# Estimates from a network trained on simulations

Within ML-HSE06 + SOC, the junction between In₀.₉₃₇₅Ga₀.₀₆₂₅As₀.₇₅P₀.₂₅ and In₀.₁₈₇₅Al₀.₆₈₇₅Ga₀.₁₂₅As, coherently strained to (001)-oriented In₀.₆₂₅Al₀.₃₇₅As (remark: this method failed a lab check) is found to have a hole barrier from the first layer into the second of 0.2 eV.
Within ML-HSE06 + SOC, the junction between InₓGa₁₋ₓAs (x = 0.75) and AlAs, coherently strained to (001)-oriented GaSb (remark: this method failed a lab check) is found to have a hole barrier from the first layer into the second of 0.3 eV.
the junction between AlAs₁₋ₓPₓ (x = 0.5625) and Al₀.₅₆₂₅Ga₀.₄₃₇₅As₀.₅Sb₀.₅, coherently strained to (001)-oriented GaAs was studied in ML-HSE06 + SOC (remark: this method failed a lab check), where its hole barrier from the first layer into the second equals -1.2 eV.
the junction between Hg₀.₃₁₂₅Cd₀.₁₂₅Mg₀.₅₆₂₅S₀.₄₃₇₅Se₀.₅₆₂₅ and InₓAl₁₋ₓAs (x = 0.25), coherently strained to (001)-oriented In₀.₃₇₅Ga₀.₆₂₅As was studied in ML-HSE06 + SOC (remark: this method failed a lab check), where its hole barrier from the first layer into the second equals -0.9 eV.
Within ML-HSE06 + SOC, the junction between In₀.₆₂₅Al₀.₀₆₂₅Ga₀.₃₁₂₅As and CdSe, coherently strained to (001)-oriented InP (remark: this method failed a lab check) is found to have a hole barrier from the first layer into the second of 0.7 eV.
the junction between ZnₓCd₁₋ₓSe (x = 0.3125) and InSb, coherently strained to (001)-oriented GaP was studied in ML-HSE06 + SOC (remark: this method failed a lab check), where its hole barrier from the first layer into the second equals -2.0 eV.
the junction between InₓAl₁₋ₓAs (x = 0.125) and Si₁₋ₓGeₓ (x = 0.875), coherently strained to (001)-oriented InP was studied in ML-HSE06 + SOC (remark: this method failed a lab check), where its hole barrier from the first layer into the second equals -1.0 eV.
Within ML-HSE06 + SOC, the junction between ZnTe and GaAs₁₋ₓSbₓ (x = 0.9375), coherently strained to (001)-oriented GaSb (remark: this method failed a lab check) is found to have a hole barrier from the first layer into the second of -0.7 eV.
Within ML-HSE06 + SOC, the junction between In₀.₃₁₂₅Ga₀.₆₈₇₅As₀.₅Sb₀.₅ and GaAs, coherently strained to (001)-oriented InP (remark: this method failed a lab check) is found to have a hole barrier from the first layer into the second of 0.3 eV.
Within ML-HSE06 + SOC, the junction between InAs₁₋ₓPₓ (x = 0.125) and GaAs, coherently strained to (110)-oriented In₀.₄₉Ga₀.₅₁As (remark: this method failed a lab check) is found to have a hole barrier from the first layer into the second of 0.1 eV.
Within ML-HSE06 + SOC, the junction between AlAs₁₋ₓSbₓ (x = 0.5) and GaAs₁₋ₓSbₓ (x = 0.9375), coherently strained to (110)-oriented InAs₀.₈₇₅P₀.₁₂₅ (remark: this method failed a lab check) is found to have a hole barrier from the first layer into the second of -0.7 eV.
the junction between InₓGa₁₋ₓAs (x = 0.375) and Al₀.₇₅Ga₀.₂₅As₀.₃₁₂₅Sb₀.₆₈₇₅, coherently strained to (001)-oriented Si was studied in ML-HSE06 + SOC (remark: this method failed a lab check), where its hole barrier from the first layer into the second equals -0.4 eV.
Within ML-HSE06 + SOC, the junction between InₓAl₁₋ₓN (x = 0.25) and In₀.₀₆₂₅Al₀.₁₈₇₅Ga₀.₇₅N, coherently strained to (101̄0)-oriented GaN (remark: this method failed a lab check) is found to have a hole barrier from the first layer into the second of -0.2 eV.
the junction between In₀.₄₃₇₅Ga₀.₅₆₂₅As₀.₉₃₇₅Sb₀.₀₆₂₅ and In₀.₈₇₅Al₀.₁₂₅As₀.₆₈₇₅P₀.₃₁₂₅, coherently strained to (001)-oriented InP was studied in ML-HSE06 + SOC (remark: this method failed a lab check), where its hole barrier from the first layer into the second equals 0.2 eV.
InP/Zn0.5Mg0.5Se0.8125Te0.1875 on InP(001) was studied in ML-HSE06 + SOC (remark: this method failed a lab check), where its hole barrier from the first layer into the second equals 0.5 eV.
the junction between InₓAl₁₋ₓAs (x = 0.75) and GaAs₁₋ₓSbₓ (x = 0.9375), coherently strained to (001)-oriented In₀.₈₇₅Al₀.₁₂₅As was studied in ML-HSE06 + SOC (remark: this method failed a lab check), where its hole barrier from the first layer into the second equals -0.7 eV.
the junction between InₓAl₁₋ₓP (x = 0.8125) and In₀.₆₈₇₅Al₀.₁₂₅Ga₀.₁₈₇₅As, coherently strained to (110)-oriented InP was studied in ML-HSE06 + SOC (remark: this method failed a lab check), where its hole barrier from the first layer into the second equals -0.5 eV.
Within ML-HSE06 + SOC, Cd0.5Mg0.5Se/GaSb on In0.375Ga0.625Sb(001) (remark: this method failed a lab check) is found to have a hole barrier from the first layer into the second of -1.8 eV.
the junction between Ge and GaAs₁₋ₓPₓ (x = 0.0625), coherently strained to (001)-oriented GaAs was studied in ML-HSE06 + SOC (remark: this method failed a lab check), where its hole barrier from the first layer into the second equals 0.6 eV.
Within ML-HSE06 + SOC, the junction between InAs₁₋ₓPₓ (x = 0.5625) and In₀.₁₈₇₅Al₀.₀₆₂₅Ga₀.₇₅As₀.₁₂₅Sb₀.₈₇₅, coherently strained to (001)-oriented InP (remark: this method failed a lab check) is found to have a hole barrier from the first layer into the second of -1.0 eV.
Within ML-HSE06 + SOC, CdS0.375Te0.625/Hg0.625Cd0.375S0.0625Te0.9375 on CdTe(001) (remark: this method failed a lab check) is found to have a hole barrier from the first layer into the second of -0.4 eV.
the junction between Si₁₋ₓGeₓ (x = 0.59375) and Si, coherently strained to (001)-oriented Si₀.₀₆₂₅Ge₀.₉₃₇₅ was studied in ML-HSE06 + SOC (remark: this method failed a lab check), where its hole barrier from the first layer into the second equals 0.3 eV.
Within ML-HSE06 + SOC, the junction between InₓAl₁₋ₓAs (x = 0.5625) and GaAs, coherently strained to (001)-oriented GaAs (remark: this method failed a lab check) is found to have a hole barrier from the first layer into the second of 0.0 eV.
Within ML-HSE06 + SOC, the junction between In₀.₆₈₇₅Ga₀.₃₁₂₅As₀.₅₆₂₅Sb₀.₄₃₇₅ and InₓGa₁₋ₓSb (x = 0.8125), coherently strained to (001)-oriented InP₀.₅Sb₀.₅ (remark: this method failed a lab check) is found to have a hole barrier from the first layer into the second of -0.4 eV.